Machine-learning estimates, not calculations

surrogate r²SCAN+rVV10 gives P63/mmc PdTe(10-10) on P63/mmc V2AlC(0001) a work of separation of 3.29 J/m².

surrogate r²SCAN+rVV10 predicts that the ThRh$_3$(111)/hexagonal Si$_3$N$_4$(10-10) interface (remark: this method failed a lab check: work of separation) has a work of separation of 2.97 J/m².

surrogate r²SCAN+rVV10 predicts that the La$_2$O$_2$S(0001)/SiO$_2$(110) [I-42d] interface has a work of separation of 2.55 J/m².

surrogate r²SCAN+rVV10 gives the TaIr$_3$(111)/Pd$_2$Si(11-21) interface a work of separation of 4.23 J/m².

surrogate r²SCAN+rVV10 predicts that the Si(110)/K$_3$OI(100) interface has a work of separation of 1.73 J/m².

surrogate r²SCAN+rVV10 predicts that the VNi$_3$(112)/SrAg$_5$(0001) interface has a work of separation of 2.86 J/m².

surrogate r²SCAN+rVV10 predicts that the Au(111)/NdMg$_2$(111) interface has a work of separation of 2.82 J/m².

surrogate r²SCAN+rVV10 predicts that Pt(001) on N-ended TaN(11−21) (ε-TaN structure) (remark: this method has passed no lab check, and failed one on pairs that react) has a work of separation of 3.55 J/m².

surrogate r²SCAN+rVV10 gives the Ca(100)/Y$_2$Si$_2$O$_7$(110) interface (remark: this method failed a lab check: work of separation) a work of separation of 0.93 J/m².

surrogate r²SCAN+rVV10 predicts that the BaTiF$_6$(10-10)/YNbO$_4$(010) interface has a work of separation of 0.63 J/m².

surrogate r²SCAN+rVV10 gives the Mo$_2$N(001)/LiI(111) interface (remark: this method failed a lab check: work of separation) a work of separation of 0.63 J/m².

surrogate r²SCAN+rVV10 predicts that the ScGe$_2$(001)/Sm$_2$O$_2$S(01-11) interface (remark: this method failed a lab check: work of separation) has a work of separation of 1.18 J/m².

surrogate r²SCAN+rVV10 gives the YbIn(100)/SrSn(010) interface a work of separation of 1.19 J/m².

surrogate r²SCAN+rVV10 predicts that the AuZn(110)/Cr$_3$C(011) interface has a work of separation of 3.63 J/m².

surrogate r²SCAN+rVV10 predicts that the orthorhombic SrZrO$_3$(001)/CuInSe$_2$(110) interface has a work of separation of 1.04 J/m².

surrogate r²SCAN+rVV10 gives the Pd$_7$Se$_2$(001)/Pd(100) interface a work of separation of 3.01 J/m².